Estimates, from a fitted model

For each compound: ML-estimated refractive index; ML-estimated shear modulus μ [GPa]; ML-estimated thermal conductivity [W/m·K]; ML-estimated average atomic volume [Å³ per atom]
Ag10Ta3ErTe14 = 3.03 10.7 0.80 30.0
Fe2La2S3O12 = 1.74 34.2 2.23 13.05
FeLaS2Cl = 2.51 25.6 1.36 21.8
SiPb0.95Ba0.05O3 = 1.94 33.6 1.79 15.03
SrH2O2 = 1.58 19.6 8.1 11.96
FCu3S4 = 2.74 21.8 3.05 16.91
PH4FeCl3 = 1.80 11.6 1.85 15.28
Ba3Sm2(OK)12 = 1.77 21.1 1.18 21.0
potassium hexabromopalladate (K2PdBr6) = 2.43 6.7 0.78 30.1
AgAl11O17 = 1.75 84 7.4 10.22
Cs2GeSe2O8 (space group R-3m, rhombohedral) = 1.68 18.1 1.19 17.78
NaSi2AlH2O7 = 1.51 33.4 2.24 11.57
Mg2H2Cr3O12 = 1.91 25.6 2.92 12.56
AlSmS3 = 2.66 40.4 1.31 20.2
FeH8N2F4 = 1.48 15.7 1.90 8.31
Mn0.98Fe0.01Sn0.97Ti0.028Hf0.012B2O6 = 1.85 70 7.2 10.07
BiAu2CsO6 = 2.22 19.8 2.14 18.27
Na3PSe3 = 2.15 11.0 0.95 25.0
TiCsPO5 = 1.87 51 2.01 14.70
Cs3TeHO4 = 1.71 9.2 0.64 23.0
CuGa0.96In0.04S2 = 2.64 36.1 5.1 18.90
NaAlC2N2 = 1.69 17.7 3.90 15.19
Sn2CoAs2O8 = 1.96 33.9 2.12 13.64
InBiBr6 = 2.19 7.3 0.425 33.5
Zn0.986Te0.755Se0.0648Sb0.1943 = 2.96 24.5 3.52 27.6
Ag6HfF12 = 1.77 15.2 0.73 14.62
Ni2SO5 = 1.79 51 5.3 10.93
Pd3SnTl2S6 = 3.28 14.8 1.31 22.4
Na2BeI4 = 1.82 5.6 0.67 35.4
AgLaIBr3 = 2.09 10.3 0.391 31.9
ErYSe3 = 2.78 29.6 1.32 25.8
K2Cu2(SeO4)3 = 1.70 17.4 2.26 14.58